Calculated results with some random noise added

approximate HSE06 predicts that the first-neighbour pair formed by Zr substituting for Al and the Al monovacancy in wurtzite AlN (P63mc) has a ε(0/-1) referenced to the valence band edge of 1.69 eV.
approximate HSE06 gives Zr on Hf's site next to a vacancy of Hf in monoclinic HfO2 (P21/c) (remark: the host may rearrange around Zr_Hf–v_Hf(0); the host may rearrange around v_Hf(0)) a binding energy of the neutral pair of 0.3 eV.